Surrogate-model predictions

When In on Zn's site next to interstitial Zn in wurtzite ZnO (P63mc) is calculated with ML-HSE06 (remark: shallow levels aren't counted), the (+3/+1) charge transition level above the VBM is 2.22 eV. When the complex formed by Hf at a substitutional site and Mn at a substitutional site in c-Si is calculated with ML-HSE06 (remark: shallow levels aren't counted), the (+1/0) charge transition level above the VBM is 0.51 eV. When the complex formed by a Li-for-Zr substitution and the O vacancy in monoclinic ZrO2 (P2_1/c) is calculated with ML-estimated HSE06 (remark: shallow levels aren't counted), the (−2/−3) charge transition level above the VBM is 5.11 eV. We ran estimated HSE06 on the complex formed by a Hf-for-Sc substitution and a Hf-for-Sc substitution in cubic Sc2O3 (remark: shallow levels aren't counted) and found that its acceptor ionization energy (0/−1) is 5.44 eV. When the complex formed by a Te-for-N substitution and an interstitial Mn atom in hexagonal GaN is calculated with estimated HSE06 (remark: shallow levels aren't counted), the (+2/+1) charge transition level above the VBM is 1.83 eV. When the complex formed by an Al-for-Hf substitution and a Re-for-Zr substitution in ZrHfO4 (Pc) (ordered alloy) is calculated with ML-HSE06 (remark: shallow levels aren't counted), the (−4/−5) charge transition level above the VBM is 5.52 eV. When the complex formed by a Ba-for-Hf substitution and an interstitial vanadium atom in monoclinic HfO2 (P2_1/c) is calculated with surrogate HSE06 (remark: shallow levels aren't counted), the (−2/−3) charge transition level above the VBM is 5.33 eV. When Mo on Ga's site next to interstitial O in β-Ga2O3 (C2/m) is calculated with surrogate HSE06 (remark: shallow levels aren't counted), the (+3/+2) charge transition level above the VBM is 1.15 eV. When the complex formed by a S-for-C substitution and a Te-for-C substitution in 4H-SiC (P6_3mc) is calculated with surrogate HSE06 (remark: shallow levels aren't counted), the (+2/+1) charge transition level above the VBM is 2.44 eV. When P on La's site next to interstitial N in hexagonal La2O3 (P-3m1) is calculated with surrogate HSE06 (remark: shallow levels aren't counted), the (+4/+3) charge transition level above the VBM is 1.78 eV. We ran ML-predicted HSE06 on the complex formed by a Sn-for-Si substitution and an interstitial Cr atom in quartz (SiO2) (P3_221) (remark: shallow levels aren't counted) and found that its (+1/0) charge transition level above the VBM is 3.77 eV. We ran ML-predicted HSE06 on the complex formed by a C-for-B substitution and a Lu-for-B substitution in BN (F-43m) (remark: shallow levels aren't counted) and found that its (+1/−1) charge transition level above the VBM is 4.78 eV. When the complex formed by a Si-for-O substitution and a Sn-for-Ti substitution in rutile TiO2 is calculated with ML-HSE06 (remark: shallow levels aren't counted), the acceptor ionization energy (0/−1) is 2.72 eV. We ran estimated HSE06 on Mn on Al's site next to interstitial K in wurtzite AlN (P63mc) (remark: shallow levels aren't counted) and found that its (+2/+1) charge transition level above the VBM is 0.73 eV. When the complex formed by a K-for-Al substitution and an interstitial Cl atom in α-Al2O3 (R-3c) is calculated with estimated HSE06 (remark: shallow levels aren't counted), the (−1/−2) charge transition level above the VBM is 4.27 eV. We ran estimated HSE06 on S on O's site next to interstitial Co in alpha-quartz GeO2 (P3121) (remark: shallow levels aren't counted) and found that its (+1/−1) charge transition level above the VBM is 4.92 eV. When the complex formed by a P-for-Sn substitution and an interstitial Co atom in tetragonal rutile SnO2 is calculated with ML-HSE06 (remark: shallow levels aren't counted), the (+3/+2) charge transition level above the VBM is 1.76 eV. When the complex formed by a Se-for-S substitution and the W vacancy in 2H-WS2 (P6_3/mmc) is calculated with ML-predicted HSE06 (remark: shallow levels aren't counted), the (−2/−3) charge transition level above the VBM is 1.48 eV. When the complex formed by a Se-for-P substitution and a Ta-for-Ga substitution in zinc-blende GaP (F-43m) is calculated with estimated HSE06 (remark: shallow levels aren't counted), the (+1/0) charge transition level above the VBM is 1.8 eV. When the complex formed by a Ge-for-Ti substitution and an interstitial Cr atom in tetragonal TiSrO3 is calculated with ML-estimated HSE06 (remark: shallow levels aren't counted), the (+2/+1) charge transition level above the VBM is 2.13 eV. We ran ML-predicted HSE06 on the complex formed by a Ca-for-W substitution and the W vacancy in 2H-WSe2 (remark: shallow levels aren't counted) and found that its acceptor ionization energy (0/−1) is 0.65 eV. When Hf on Y's site next to W on Y's site in cubic Y2O3 (Ia-3) is calculated with ML-HSE06 (remark: shallow levels aren't counted), the (+4/+3) charge transition level above the VBM is 2.08 eV. We ran ML-predicted HSE06 on the complex formed by F at a substitutional site and N at a substitutional site in diamond (C) (remark: shallow levels aren't counted) and found that its (−1/−2) charge transition level above the VBM is 4.84 eV. When the complex formed by an Y-for-Al substitution and an interstitial Mn atom in rhombohedral AlLaO3 (R-3c) is calculated with ML-HSE06 (remark: shallow levels aren't counted), the (+2/+1) charge transition level above the VBM is 2.71 eV. When the complex formed by a C-for-N substitution and an interstitial Li atom in beta-Si3N4 (P6_3/m) is calculated with ML-HSE06 (remark: shallow levels aren't counted), the (+1/0) charge transition level above the VBM is 1.05 eV. When the complex formed by a Ga-for-O substitution and an interstitial F atom in HfSiO4 (I4_1/amd) is calculated with ML-estimated HSE06 (remark: shallow levels aren't counted), the (−1/−2) charge transition level above the VBM is 4.36 eV.